Please note that all values here are machine-learned estimates of the indicated method's results, not actual calculations or measurements. Some random noise has been added.

In the estimated r²SCAN description of the Ag_i defect in the interfacial region of rhodium silicide/SiGe(110) (remark: an idealized interface), the bulk-to-interface transfer energy (dopant energy at the best interface site minus that in the semiconductor) is -2.6 eV.
With exchange and correlation described by estimated r²SCAN, the solute segregation energy (energy with the dopant at its preferred interface site less that with it in the semiconductor) for an interstitial Ni atom at the interface between sodium and SiGe(110) (remark: an idealized interface) is -0.9 eV.
Applied to the Pt2Ge/silicon(001) heterointerface hosting In substituting for Si (remark: an idealized interface), estimated r²SCAN gives the segregation energy (final minus initial energy as the dopant leaves the semiconductor interior for the best interface site) as -2.1 eV.
Estimated segregation energy per atom (most stable interface position minus a position inside the semiconductor) for an interface between PdGa and silicon(001) containing C at an interstitial site (remark: an idealized interface) (estimated r²SCAN): about -2.1 eV.
The segregation energy (energy change on moving the dopant from inside the semiconductor to its most stable interface site) that estimated r²SCAN assigns to substitutional Be on the Si site at the dihafnium silicide/SiGe(001) interface (remark: an idealized interface) is -1.5 eV.
When one Co atom in an interstitial position sitting between the potassium film and the silicon(001) surface (remark: an idealized interface) is treated with estimated r²SCAN, the energy of segregation (dopant at the optimal interface site minus dopant in the semiconductor) is -0.90 eV.
For interstitial B at the ScPd3/silicon(001) interface (remark: an idealized interface), estimated r²SCAN gives the segregation energy (negative when the best interface site is more stable than a site inside the semiconductor) as -2.6 eV.
Based on estimated r²SCAN, the interface segregation energy (referenced to the dopant inside the semiconductor, negative if the best interface site attracts it) for an extra H atom between lattice sites at the junction of sodium and silicon(001) (remark: an idealized interface) is estimated at -1.8 eV.
Note on an extra C atom between lattice sites at the junction of Zr5Si3 and germanium(110) (remark: an idealized interface): segregation energy (minimum dopant energy over interface sites minus its energy within the semiconductor) with estimated r²SCAN is about -3.0 eV.
We consider In at a site normally held by Si at the interface that silicon(001) forms with a-HfTiO4 (remark: an idealized interface; a learned potential made the glass), for which the estimated r²SCAN interface segregation energy (lowest-energy interface site minus semiconductor bulk site) is 0.2 eV.
The short answer is that the estimated r²SCAN segregation energy (minimum dopant energy over interface sites minus its energy within the semiconductor) for the Li interstitial in the interfacial region of dimolybdenum carbide/SiGe(001) (remark: an idealized interface) is -1.7 eV.
